| formula | space group | functional | lowest plasmon energy [eV] |
|---|---|---|---|
| tetragonal YGa₂Zn₂ | I4/mmm, tetragonal | ML-r2SCAN | 14.0 |
| Y4SnC2As | P-6m2 | ML-r2SCAN | 13.8 |
| tetragonal Ag₂Zn₂Ge | P4/mbm, tetragonal | ML-r2SCAN | 11.3 |
| rhombohedral Hf₅CB₄ | R3̄m, rhombohedral | ML-r2SCAN | 20.2 |
| tetragonal Ba₂Mg₅Au₃ | P4̄m2, tetragonal | ML-r2SCAN | 8.3 |
| orthorhombic W₂MoNiB₃ | Cmcm, orthorhombic | ML-r2SCAN | 23.7 |
| tetragonal Mg₅HgGa₂ | I4/mcm, tetragonal | ML-r2SCAN | 11.7 |
| tetragonal Sc₂ZnSb₄ | P4̄m2, tetragonal | ML-r²SCAN+rVV10 | 15.7 |
| orthorhombic Zr₄CuC₂ | Cmcm, orthorhombic | ML-r2SCAN | 17.1 |
| tetragonal CeSi₂ | I4mm, tetragonal | ML-r2SCAN | 15.1 |
| trigonal Nb₈V₉Fe₂Se₄₅ | P3, trigonal | ML-r²SCAN+rVV10 | 20.1 |
| trigonal La₅Ti₅Sn₂Pt₃ | P31m, trigonal | ML-r2SCAN | 12.8 |
| rhombohedral Mg₂Pd₆AlB | R3̄m, rhombohedral | ML-r2SCAN | 12.8 |
| Ta4Nb2GaAs | P2 | ML-r2SCAN | 20.9 |
| monoclinic MgAl₁₂Fe₈Ag₃ | P2₁/c, monoclinic | ML-r2SCAN | 17.1 |
| Li2Pd5Te | I4/mmm | ML-r2SCAN | 13.6 |
| tetragonal Mo₂VSn₃ | P4mm, tetragonal | ML-r2SCAN | 17.4 |
| tetragonal Mg₅Rh₄Pb | P4/mmm, tetragonal | ML-r2SCAN | 14.2 |
| Au6AlBi | P4/mmm | ML-r2SCAN | 11.1 |
| Ca2RuZn | P21/m | ML-r2SCAN | 8.7 |
| LaIrAgGe2 | P4/nmm | ML-r2SCAN | 14.4 |
| tetragonal Ce₃RuPt₂ | P4/mmm, tetragonal | ML-r2SCAN | 11.8 |
| La2AgAu3Ni4 | P3m1 | ML-r2SCAN | 11.0 |
| tetragonal NiRh₂CdN | P4mm, tetragonal | ML-r2SCAN | 12.2 |
| rhombohedral YB | R3̄m, rhombohedral | ML-r2SCAN | 14.2 |
| orthorhombic YAuGa₂ | Cmcm, orthorhombic | ML-r2SCAN | 13.9 |
| rhombohedral CaCoNi₂Ga₄ | R3̄m, rhombohedral | ML-r2SCAN | 14.6 |
| Hf2Nb2C3 | C2/m | ML-r2SCAN | 21.6 |
| hexagonal NdCo₂B | P6₂22, hexagonal | ML-r2SCAN | 14.0 |
| cubic Sr₁₂Hf₉Fe₄O₁₃ | P4̄3n, cubic | ML-r2SCAN | 9.0 |
| tetragonal SrLaNi₂ | P4/mmm, tetragonal | ML-r2SCAN | 10.1 |
| monoclinic Al₅Cr₁₀W₄Au₆ | C2/m, monoclinic | ML-r2SCAN | 17.5 |